Output of a DFT surrogate for possibly hypothetical materials (not first-principles results)

According to ML-r²SCAN+rVV10 with HSE06 band edges, TiSi2(111) (Fddd) on top of ZnCl2(010) (remark: this method failed a lab check) has an n-type SBH of 2.1 eV.

At the ML-r²SCAN+rVV10 with HSE06 band edges level, Ti2GaN(10-10) on top of SiO2(001) (P4_12_12) (remark: this method failed a lab check) shows an n-type SBH of 2.8 eV.

At the ML-r²SCAN+rVV10 with HSE06 band edges level, VN(100) on top of CaO2(001) (remark: this method failed a lab check) shows an n-type SBH of 3.1 eV.

According to ML-r²SCAN+rVV10 with HSE06 band edges, TiGa3(112) on top of ZnO(0001)A (remark: this method failed a lab check) has an n-type SBH of 0.2 eV.

According to ML-r²SCAN+rVV10 with HSE06 band edges, Mo3Si(110) on top of In2Si2O7(010), fit 3 (remark: this method failed a lab check) has an n-type SBH of 0.8 eV.

At the ML-r²SCAN+rVV10 with HSE06 band edges level, Fm-3m LaBi(100) on Fm-3m LiCl(100) (remark: this method failed a lab check) shows an n-type SBH of 3.3 eV.

According to ML-r²SCAN+rVV10 with HSE06 band edges, Pm-3m TiTc(110) on Fm-3m Cs2PbCl6(100) (remark: this method failed a lab check) has an n-type SBH of 0.4 eV.

According to ML-r²SCAN+rVV10 with HSE06 band edges, HfSiS(001) on top of NaCl(100) (remark: this method failed a lab check) has an n-type SBH of 3.8 eV.

According to ML-r²SCAN+rVV10 with HSE06 band edges, NdZn(100) on top of Bi2O2Se(112) (remark: this method failed a lab check; 4f levels left out) has an n-type SBH of -0.7 eV.

According to ML-r²SCAN+rVV10 with HSE06 band edges, LaCuO3(01-12) on top of PdS2(001) (remark: this method failed a lab check) has an n-type SBH of 0.4 eV.

According to ML-r²SCAN+rVV10 with HSE06 band edges, R-3m B13C2(0001) on Cmcm Ta3N5(110) (remark: this method failed a lab check) has an n-type SBH of 0.3 eV.

According to ML-r²SCAN+rVV10 with HSE06 band edges, Ta(110) on top of CuBSe2(110) (remark: this method failed a lab check) has an n-type SBH of 1.2 eV.

According to ML-r²SCAN+rVV10 with HSE06 band edges, VIr3(100) on top of IrSb3(110) (remark: this method failed a lab check) has an n-type SBH of 0.7 eV.

According to ML-r²SCAN+rVV10 with HSE06 band edges, Mo2C(101) on top of t-ZrO2(001) (remark: this method failed a lab check) has an n-type SBH of 1.4 eV.

At the ML-r²SCAN+rVV10 with HSE06 band edges level, Ag(111) on top of SiC2N4(100), fit 2 (remark: this method failed a lab check) shows an n-type SBH of 3.5 eV.

According to ML-r²SCAN+rVV10 with HSE06 band edges, hexagonal NbN(10-10) on top of Cu2MgSiSe4(010) (remark: this method failed a lab check) has an n-type SBH of 1.6 eV.